# Estimates from a network trained on simulations for known or invented materials (not first-principles results)

ML-r2SCAN run on Mg3Hg (Pm-3m), (110) surface finished: CO adsorption energy (r2SCAN) = -0.6 eV
ML-RPBE run on (40-1)-oriented monoclinic Ca2Ba surface (C2/m, no. 12) finished: DFT-RPBE adsorption energy E_ads of O = -2.8 eV
ML-RPBE run on (110)-oriented tetragonal Pd4Co11Fe3Ga2 surface (P4/mmm, no. 123) finished: DFT-RPBE adsorption energy E_ads of S = -1.9 eV
ML-RPBE run on (10-10)-oriented hexagonal CdMg2TeSe2 surface (P6_3mc, no. 186) finished: DFT-RPBE adsorption energy E_ads of O = 1.0 eV
ML-RPBE run on (110)-oriented tetragonal Ru8Sr7O24 surface (P4/mmm, no. 123) finished: DFT-RPBE adsorption energy E_ads of H = -1.0 eV
an ML model of the study of adsorption in HSE06+D4 (starting from r²SCAN's structures) run on AgPd3S4 (P42/m), (110) surface finished: CO adsorption energy (HSE06+D4) = -1.3 eV
an ML model of the study of adsorption in HSE06+D4 (starting from r²SCAN's structures) run on (001)-oriented tetragonal Be2NiCo surface (P4/mmm, no. 123) finished: HCOO adsorption energy (HSE06+D4) = -2.7 eV
ML-RPBE run on LaSi2 (I41/amd), (112) surface finished: DFT-RPBE adsorption energy E_ads of C = 3.0 eV
ML-BEEF-vdW, on RPBE's structures run on ZrRuIrSn (I-4m2), (001) surface finished: BEEF-vdW hydrogen adsorption energy E_ads = -0.5 eV
ML-RPBE run on (11-22)-oriented hexagonal Ga6Mg2Y surface (P6/mmm, no. 191) finished: DFT-RPBE adsorption energy E_ads of H = 0.1 eV
an ML model of the study of adsorption in HSE06+D4 (starting from r²SCAN+rVV10's structures) run on (010)-oriented orthorhombic In2ZnSc surface (Cmcm, no. 63) finished: H adsorption energy (HSE06+D4) = 0.0 eV
ML-RPBE run on Sr2PdSi3 (P21/m), (001) surface finished: ΔE_ads(CH3) at the RPBE level = 0.4 eV